Surrogate-model predictions

a film of hexagonal SrPd5(10-10) on cubic Cu(100) was studied in ML-predicted r²SCAN+rVV10, where its work of separation per unit area equals 3.3 J/m².

a film of cubic TaN(100) on cubic YNiBi(110) was studied in ML-predicted r²SCAN+rVV10 (remark: this method failed a lab check: work of separation), where its work of separation per unit area equals 1.8 J/m².

a film of cubic Co2MnSi(111) on tetragonal NbAs(101) was studied in ML-predicted r²SCAN+rVV10, where its work of separation per unit area equals 3.6 J/m².

Ni(111) on SrSnO3(001) (orthorhombic perovskite structure) was studied in ML-predicted r²SCAN+rVV10 (remark: this method failed a lab check: a work of adhesion's change between two substrates), where its interface separation energy equals 1.9 J/m².

Within ML-predicted r²SCAN+rVV10, Ibam SiSe2(100) on Pnnm FeP2(001) is found to have a work of separation per unit area of 0.6 J/m².

Fm-3m LaTe(100) on P-6m2 TaN(10-10) was studied in ML-predicted r²SCAN+rVV10, where its work of separation per unit area equals 1.9 J/m².

a film of monoclinic CuAl(11-2) on rhombohedral B6As(10-11) was studied in ML-predicted r²SCAN+rVV10 (remark: this method failed a lab check: work of separation), where its work of separation per unit area equals 2.2 J/m².

Within ML-predicted r²SCAN+rVV10, a film of orthorhombic RuB2(100) on hexagonal Mg(0001) is found to have a work of separation per unit area of 2.4 J/m².

Within ML-predicted r²SCAN+rVV10, a film of cubic HfW2(100) on W(111) [Im-3m] is found to have a work of separation per unit area of 5.3 J/m².

a film of hexagonal Nd(0001) on cubic LuIr2(100) was studied in ML-predicted r²SCAN+rVV10, where its work of separation per unit area equals 3.4 J/m².

Pmmn CuTe(001) on P4/mmm MnGa(001) was studied in ML-predicted r²SCAN+rVV10, where its work of separation per unit area equals 1.6 J/m².

a film of cubic K2PtCl6(111) on rhombohedral CuInO2(01-12) was studied in ML-predicted r²SCAN+rVV10, where its work of separation per unit area equals 0.7 J/m².

a film of rhombohedral Ni3C(11-23) on tetragonal Pt2Si(101) was studied in ML-predicted r²SCAN+rVV10, where its work of separation per unit area equals 3 J/m².

Within ML-predicted r²SCAN+rVV10, a film of tetragonal YSi2(101) on cubic Li(110) is found to have a work of separation per unit area of 1.8 J/m².

Within ML-predicted r²SCAN+rVV10, P-3m1 Ba3MgNb2O9(0001) on Pnma LaGaO3(110) is found to have a work of separation per unit area of 1.9 J/m².

the RuAl(110)/CaZrO3(001) interface was studied in ML-predicted r²SCAN+rVV10 (remark: this method failed a lab check: a work of adhesion's change between two substrates), where its interface separation energy equals 1.5 J/m².